Estimated by a model fitted to DFT

[ML-predicted r2SCAN+rVV10] Cmcm indium phosphate (010) with a P21/m Ir4Si5(001) overlayer (remark: this method failed a lab check: work of separation): ideal work of separation (W_sep) = 1.77 J/m²
[ML-predicted r2SCAN+rVV10] P63/mmc Mg(0001) on Fm-3m Cs2SnCl6(111) (remark: this method failed a lab check: work of separation): ideal work of separation (W_sep) = 0.99 J/m²
[ML-predicted r2SCAN+rVV10] Pnma Ru2Si(010) on P6/mmm ScB2(10-11): ideal work of separation (W_sep) = 4.44 J/m²
[ML-predicted r2SCAN+rVV10] Pmmn Ag3Sn(100) on Fd-3m ZnRh2O4(111) (remark: this method failed a lab check: work of separation): ideal work of separation (W_sep) = 1.8 J/m²